Surrogate-model predictions

hexagonal HfB2 (10-11) grown on cubic BP (110) by ML-estimated r2SCAN+rVV10 (remark: this method failed a lab check: work of separation) => work of separation 2.72 J/m²
cubic BaNbO3 (110) grown on orthorhombic VB (111) by ML-estimated r2SCAN+rVV10 => work of separation 1.85 J/m²
hexagonal Nb3Se4 (10-10) grown on bcc W (100) by ML-estimated r2SCAN+rVV10 => work of separation 2.68 J/m²
hexagonal NdGa2 (0001) grown on cubic ZrO2 (111) by ML-estimated r2SCAN+rVV10 (remark: this method failed a lab check: work of separation) => work of separation 1.44 J/m²
tetragonal Sn (101) grown on hexagonal Pt2Ge (10-10) by ML-estimated r2SCAN+rVV10 => work of separation 2.33 J/m²
cubic LaB6 (111) grown on tetragonal AlInAs2 (100) [zincblende (110)] by ML-estimated r2SCAN+rVV10 (remark: this method failed a lab check: work of separation) => work of separation 0.77 J/m²
P6/mmm BaAg5(11-21) on P2/c MgWO4(010) by ML-estimated r2SCAN+rVV10 (remark: this method failed a lab check: work of separation) => work of separation 0.61 J/m²
tetragonal PdHg (101) grown on zinc-blende AlSb (110) by ML-estimated r2SCAN+rVV10 (remark: this method failed a lab check: work of separation) => work of separation 1.23 J/m²
trigonal Ta2C (10-10) grown on AlB2-type YSi2 (11-20) by ML-estimated r2SCAN+rVV10 => work of separation 3.73 J/m²
Pca21 HfO2(100) on Pnma Ca2Ge(001) by ML-estimated r2SCAN+rVV10 => work of separation 1.28 J/m²
R-3m PtCoO2(0001) on I-42d CuBS2(103) by ML-estimated r2SCAN+rVV10 (remark: this method failed a lab check: work of separation) => work of separation 3.29 J/m²
Fd-3m NdMg2(111) on P21/m MoTe2(001) by ML-estimated r2SCAN+rVV10 => work of separation 1.55 J/m²
fcc Au (110) grown on cubic Y3Al5O12 (100) by ML-estimated r2SCAN+rVV10 (remark: this method failed a lab check: work of separation) => work of separation 1.08 J/m²
hexagonal Hf3Al3C5 (0001) grown on orthorhombic VB (001) by ML-estimated r2SCAN+rVV10 => work of separation 3.91 J/m²
cubic NiMnSb (100) grown on B27-TiB (101) by ML-estimated r2SCAN+rVV10 => work of separation 3.82 J/m²
cubic RhSi (100) grown on hexagonal Hf (10-10) by ML-estimated r2SCAN+rVV10 => work of separation 3.87 J/m²
cubic PtSn2 (110) grown on orthorhombic Zr3AlN (010) by ML-estimated r2SCAN+rVV10 => work of separation 3.45 J/m²
cubic Co2MnGa (110) grown on tetragonal Sr2TiO4 (001) by ML-estimated r2SCAN+rVV10 (remark: this method failed a lab check: work of separation) => work of separation 1.26 J/m²
L12 VIr3 (111) grown on fcc Cu (111) by ML-estimated r2SCAN+rVV10 => work of separation 3.99 J/m²
rock-salt ThP (100) grown on orthorhombic V2B3 (111) by ML-estimated r2SCAN+rVV10 => work of separation 2.27 J/m²
cubic Nb3Sn (110) grown on C15 NdPt2 (110) by ML-estimated r2SCAN+rVV10 => work of separation 4.71 J/m²
α-Pt2Si (100) grown on bcc Na (100) by ML-estimated r2SCAN+rVV10 => work of separation 1.87 J/m²
hexagonal GdInO3 (10-10) grown on brownmillerite Ba2In2O5 (100) by ML-estimated r2SCAN+rVV10 => work of separation 2.16 J/m²
mullite-type Bi2Al4O9 (010) grown on columbite CaNb2O6 (100) by ML-estimated r2SCAN+rVV10 => work of separation 0.83 J/m²
tetragonal WSi2 (101) grown on rhombohedral PdCoO2 (01-12) by ML-estimated r2SCAN+rVV10 => work of separation 2.41 J/m²
hexagonal Pm (0001) grown on β-PbF2 (111) by ML-estimated r2SCAN+rVV10 (remark: this method failed a lab check: work of separation) => work of separation 2.08 J/m²
body-centered tetragonal In (101) grown on cubic ZrB12 (111) by ML-estimated r2SCAN+rVV10 => work of separation 1.98 J/m²
P63mc MgTe(10-10) on I41/a CaWO4(001) by ML-estimated r2SCAN+rVV10 => work of separation 0.45 J/m²
I4/mmm Ca4As2O(001) on P-3m1 ZrS2(0001) by ML-estimated r2SCAN+rVV10 => work of separation 0.69 J/m²
I4/mmm Gd2BiO2(101) on I4/mcm Hf2Ge(211) by ML-estimated r2SCAN+rVV10 => work of separation 2 J/m²
tetragonal SnO (001) grown on orthorhombic NaAlF4 (010) by ML-estimated r2SCAN+rVV10 => work of separation 0.19 J/m²
Fm-3m LaBi(100) on Fm-3m Co2FeSi(111) by ML-estimated r2SCAN+rVV10 => work of separation 2.3 J/m²